Machine-learning estimates, not calculations

compound, method, remark, work of separation [J/m²]
tetragonal Gd2BiO2 (001) on top of orthorhombic YGe3 (010), estimated r2SCAN+rVV10, -, 2.6
tetragonal selenium dioxide (100) on top of tetragonal silver aluminum sulfide (110), estimated r2SCAN+rVV10, -, 0.6
P42/n Nb3Si(110) on P63/mmc AgCoO2(0001), estimated r2SCAN+rVV10, this method failed a lab check: work of separation, 2.8
trigonal titanium diselenide (0001) on top of orthorhombic gadolinium orthogallate (110), estimated r2SCAN+rVV10, this method failed a lab check: work of separation, 0.6
cubic LaZn (111) on top of orthorhombic osmium diantimonide (110), estimated r2SCAN+rVV10, this method failed a lab check: work of separation, 2.5
orthorhombic Fe3Al2Si4 (010) on top of cubic germanium (111), estimated r2SCAN+rVV10, this method failed a lab check: work of separation, 2.1
Pt3Sn (111) on top of zirconium carbide (110), estimated r2SCAN+rVV10, "this method has passed no lab check, and failed one on pairs that react", 3.9
Im-3m Mo(100) on I4/mmm Mn2Au(110), estimated r2SCAN+rVV10, -, 3.4
cubic Ca3SnO (110) on top of monoclinic zinc tungstate (010), estimated r2SCAN+rVV10, -, 1
orthorhombic Y3Ge5 (010) on top of cubic CuAu3 (100), estimated r2SCAN+rVV10, -, 2.4
orthorhombic Cu3Al (001) on top of tetragonal TaMoN (001), estimated r2SCAN+rVV10, -, 1.8
tetragonal chromium dioxide (101) on top of cubic potassium (110), estimated r2SCAN+rVV10, -, 2.2
orthorhombic divanadium carbide (010) on top of orthorhombic SrCaSi (100), estimated r2SCAN+rVV10, this method failed a lab check: work of separation, 1.8
cubic trinickel silicide (111) on top of cubic TmIn3 (111), estimated r2SCAN+rVV10, -, 2.8
tetragonal tin dioxide (100) on top of cubic lithium sulfide (110), estimated r2SCAN+rVV10, -, 1
Ca(111) on MgWO4(010) (wolframite structure), estimated r2SCAN+rVV10, this method failed a lab check: a work of adhesion's change between two substrates, 1.2